Surrogate-model predictions

monoclinic HfO2, Zr at a Hf site next to a Fe interstitial
functional: ML-estimated HSE06
binding energy for Zr_Hf(0) + Fe_i(+3) → Zr_Hf–Fe_i(+3): 0.04 eV

fluorite CaF2, V_F-C_i complex
functional: ML-estimated HSE06
binding energy of the +3 complex: -0.22 eV

silicon, substitutional C on the Si site paired with the Si interstitial at nearest-neighbour distance
functional: surrogate HSE06
equilibrium binding energy at the valence band's top: 0.77 eV

bulk hexagonal BN, nearest-neighbour pair of the Zr_B substitutional defect and the N monovacancy
functional: estimated HSE06
complex binding energy with E_F at the conduction band's bottom: 3.64 eV

w-AlN, complex of a zinc atom occupying an aluminum site and an extra, interstitial nickel atom
functional: ML-predicted HSE06
binding energy when E_F lies at the conduction band's bottom: 0.31 eV

α-GaN, Ga_i-O_i pair
functional: ML-predicted HSE06
charge-conserving binding energy for Ga_i(+1) + O_i(-2) → Ga_i–O_i(-1): 1.94 eV

wurtzite ZnO (P63mc), complex of one Al atom in place of a host Zn atom and Ti at a site normally held by Zn at nearest-neighbour separation
functional: surrogate HSE06
defect-pair binding energy for Al_Zn(+1) + Ti_Zn(+2) → Al_Zn–Ti_Zn(+3): -0.92 eV

β-Ga2O3 (C2/m), nearest-neighbour pair of Mo at a site normally held by Ga and substitutional S on the O site
functional: ML-predicted HSE06
binding energy (positive if they attract) (between neutral defects): 0.06 eV

zinc-blende GaAs, Re on the Ga sublattice with a single Ga interstitial as its nearest neighbour
functional: estimated HSE06
binding energy (positive if they attract) (between neutral defects): 1.26 eV

monoclinic ZrO2, nearest-neighbor pair of substitutional lanthanum on the zirconium sublattice and carbon in place of one zirconium atom
functional: ML-estimated HSE06
defect-pair binding energy for C_Zr(-4) + La_Zr(-1) → C_Zr–La_Zr(-5): 0.02 eV

α-quartz SiO2, single Zr atom replacing Si with a single Cr interstitial as its nearest neighbour
functional: ML-HSE06
binding energy (positive if they attract) (Zr_Si(0) + Cr_i(+1) → Zr_Si–Cr_i(+1)): 0.35 eV

cubic diamond (C), Li_i-O_i complex
functional: ML-HSE06
binding energy with the Fermi level at mid-gap: 1.48 eV

zinc-blende SiC, Cl_C-P_Si pair
functional: ML-predicted HSE06
binding energy with pair and constituents neutral: 0.87 eV

rock-salt MgO, Nb substituting for Mg as a nearest neighbour of one H atom in an interstitial position
functional: ML-estimated HSE06
binding energy at E_F = the valence band's top: -1.2 eV

diamond-cubic Ge, substitutional Al on the Ge site in the first coordination shell of substitutional W on the Ge site
functional: estimated HSE06
equilibrium binding energy at the conduction band's bottom: 0.34 eV

bixbyite In2O3, vacant oxygen site beside molybdenum in place of one indium atom
functional: ML-estimated HSE06
neutral binding energy: 0.37 eV

α-Al2O3, nearest-neighbor pair of a Cu interstitial and a Cl_O substitution
functional: surrogate HSE06
energy released by the reaction Cl_O(+1) + Cu_i(+2) → Cl_O–Cu_i(+3): -0.49 eV

anatase TiO2, single W atom replacing Ti and a single Se atom replacing O on neighbouring sites
functional: ML-predicted HSE06
binding energy (attraction positive) for Se_O(+2) + W_Ti(+2) → Se_O–W_Ti(+4): -0.3 eV

hafnon (HfSiO4), first-neighbour pair formed by a single Mg atom replacing Hf and Mg at a site normally held by Hf
functional: surrogate HSE06
pair binding energy for a Fermi level at the valence band's top: 0.48 eV